None of the values below was calculated or measured; each is a machine-learned estimate of what the named method would yield. Some random noise has been added.

[surrogate DFT (r2SCAN)] The film-substrate work of separation (including relaxation, with the impurity remaining on the surface where it is more stable) for the Ni(111)/Hf-terminated SrHfO$_{3}$(010) junction incorporating 3.0 Zr atoms per square nanometre (remark: not checked against measurements) is about 2.1 J/m2.
In the surrogate hybrid DFT (HSE06) description of a Si_Te-Sc_Zn pair in cubic ZnTe, the binding energy (positive if they attract) (between neutral defects) is 1.5 eV.
What does surrogate hybrid DFT (HSE06) give for the binding energy (positive if they attract) (between neutral defects) of the zirconium–iron complex (Zr_Si–Fe_Si) in diamond cubic Si? 2.03 eV.
The table lists the surrogate DFT (r2SCAN) segregation energy (best interface site versus semiconductor bulk, negative values favour pile-up) for Se occupying one Si site at the plane of contact between Sn and Si(110) (remark: an idealized interface) as -2.0 eV.
Entry for an overlayer of W(110) on ThO$_{2}$(111) with H at a dose of 9.2e14 cm^-2 at the buried interface (remark: not checked against measurements): surrogate DFT (r2SCAN) relaxed adhesion energy (work per area to split the interface, minimized over which surface keeps the impurity) = 0.2 J/m2.
Here the binding energy of the complex (positive = bound) for neutral pair from neutral constituents for the silver-chlorine pair (Ag_i–Cl_i) in cubic boron arsenide (No. 216) is given by surrogate hybrid DFT (HSE06) as 2.27 eV.
